Formula	Symmetry	Case	Method	Remark	Result
cubic Hg2FeZrO6	Fm-3m	-	ML-HSE06	-	estimated band gap Eg 0.00 eV
c-boron nitride	-	Si dopant on a B site	an ML model of the study of a defect (r²SCAN, against HSE06's band edges)	further charges may be stable	defect formation energy (DFE) with EF at the center of the band gap, under defect-favoring growth conditions 2.85 eV